crystal & space group & method & low-frequency dielectric constant \\
\hline
TaHgO$_2$P & Pmc2$_1$, no. 26 & ML-r2SCAN & 48.2 \\
zinc tantalate & P4$_2$/mnm, no. 136 & ML-r²SCANh & 38.9 \\
Cd$_4$Ge$_4$Te$_7$Se & P1, no. 1 & ML-r²SCAN+rVV10 & 20.4 \\
Mo$_3$Bi$_{17}$O$_{34}$ & P1, no. 1 & ML-r²SCAN+U, with HSE06's ε∞ & 30.7 \\
MgLiSbO$_4$ & Imma, no. 74 & ML-r2SCAN & 8.4 \\
AlBe$_4$ZrCaLiN$_6$ & P$\bar{1}$, no. 2 & ML-r2SCAN & 18.8 \\
GaCuN$_2$ & R$\bar{3}$m, no. 166 & ML-r2SCAN & 32.3 \\
Al$_4$Ba$_3$O$_9$ & P$\bar{1}$, no. 2 & ML-r2SCAN & 9.5 \\
Rb3K2OsO6 & C2/m & ML-r²SCANh & 11.5 \\
Nb$_2$LiKSe$_2$F$_8$ & P4/nmm, no. 129 & ML-r²SCANh & 6.8 \\
AcWN3 & R3m & ML-r2SCAN & 65.2 \\
InBiSe$_3$ & Cmc2$_1$, no. 36 & ML-r²SCAN and r²SCAN+rVV10 & 24.6 \\
AlSi$_3$N$_5$ & P6$_3$, no. 173 & ML-r2SCAN & 7.8 \\
KPbLaF6 & I4mm & ML-PBE0 & 13.8 \\
Rh$_3$LaO$_6$ & C2/m, no. 12 & ML-PBEsol+U & 13.4 \\
AlTlMgTe$_4$ & I$\bar{4}$, no. 82 & ML-r²SCAN and r²SCAN+rVV10 & 12.1 \\